Machine-learning estimates, not calculations

estimated r²SCAN+rVV10 gives ferroelectric orthorhombic HfO2 (100)/Ca3VN3 (100) a work of separation of 1.47 J/m². estimated r²SCAN+rVV10 gives YIr2 (110)/PtSn2 (110) a work of separation of 2.91 J/m². estimated r²SCAN+rVV10 gives P63/mmc Re(10-10) on P63/mmc Er(10-11) a work of separation of 3.94 J/m². estimated r²SCAN+rVV10 predicts that Pt5Se4 (001)/TaTe4 (100) has a work of separation of 0.7 J/m². estimated r²SCAN+rVV10 predicts that P4/mmm FeNi(001) on Fm-3m K2PdCl6(111) (remark: this method failed a lab check: work of separation) has a work of separation of 1.73 J/m². estimated r²SCAN+rVV10 gives Ba3SnO (110)/Cu (111) a work of separation of 1.18 J/m². estimated r²SCAN+rVV10 gives I4/mcm CuAl2(110) on P4/mmm MnPd(110) a work of separation of 3.1 J/m². estimated r²SCAN+rVV10 gives Cu3Au (100)/t-ZrO2 (100) (remark: this method failed a lab check: work of separation) a work of separation of 1.44 J/m². estimated r²SCAN+rVV10 predicts that NdZn (110)/FeNi3 (110) has a work of separation of 3.66 J/m². estimated r²SCAN+rVV10 gives CdBr2 (0001) [4H polytype]/Al5C3N (0001) a work of separation of 0.28 J/m². estimated r²SCAN+rVV10 gives Co2MnGa (110)/ScPt3 (111) a work of separation of 4.01 J/m². estimated r²SCAN+rVV10 gives Mo2GaC (0001)/YIr2 (110) a work of separation of 5.04 J/m².